Approximate values from a learned model (not simulated directly):

tetragonal strontium zirconate (I4/mcm, No. 140), aluminum at the zirconium position (Al_Zr)
functional: ML-r2SCAN with HSE06 band edges
remark: further charges may be stable
ε(0/-1) − Ev: 1.10 eV

hexagonal Tl4TeS4O (P-62m, No. 189), tellurium interstitial (Te_i)
functional: ML-r2SCAN+rVV10 with HSE06 band edges
remark: further charges may be stable
ε(0/-1) − Ev: 0.97 eV

hexagonal gallium antimonide (P63mc, No. 186), carbon at the antimony position (C_Sb)
functional: ML-HSE06
remark: further charges may be stable
ε(0/-1) − Ev: 0.04 eV

monoclinic MgSiAsP (Cc, No. 9), indium at the silicon position (In_Si)
functional: ML-DD-RSH-CAM
remark: further charges may be stable
ε(0/-1) − Ev: 0.22 eV

Sr3Si2P4 (C2/c), P vacancy
functional: ML-DD-RSH-CAM
remark: further charges may be stable
ε(0/-1) − Ev: 1.87 eV

orthorhombic zirconium tin selenide (ZrSnSe3) (Pnma, No. 62), gold at the zirconium position (Au_Zr)
functional: ML-r2SCAN+rVV10 with HSE06 band edges
remark: further charges may be stable
ε(0/-1) − Ev: 0.22 eV

tetragonal ordered Mg0.5Zn0.5Se (I-42d, No. 122), lithium at the magnesium position (Li_Mg)
functional: ML-r2SCAN+rVV10 with HSE06 band edges
remark: further charges may be stable
ε(0/-1) − Ev: 0.62 eV

orthorhombic cadmium indium gallium oxide (CdInGaO4) (Cmcm, No. 63), cadmium-on-indium antisite defect (Cd_In)
functional: ML-HSE06
remark: further charges may be stable
ε(0/-1) − Ev: 0.70 eV

CuTeGeO4 (I-4), Te on Ge's site
functional: ML-r2SCAN with HSE06 band edges
remark: further charges may be stable
ε(0/-1) − Ev: 1.65 eV

hexagonal strontium silver phosphide (SrAgP) (P63/mmc, No. 194), lithium at the strontium position (Li_Sr)
functional: ML-r2SCAN+rVV10 with HSE06 band edges
remark: further charges may be stable
ε(0/-1) − Ev: 0.00 eV

triclinic yttrium bismuth oxide (Y3BiO7) (P-1, No. 2), copper at the yttrium position (Cu_Y)
functional: ML-r2SCAN with HSE06 band edges
remark: further charges may be stable
ε(0/-1) − Ev: 1.83 eV

hexagonal silicon carbide (P63mc, No. 186), aluminum at the silicon position (Al_Si)
functional: ML-r²SCAN
remark: further charges may be stable
ε(0/-1) − Ev: 0.31 eV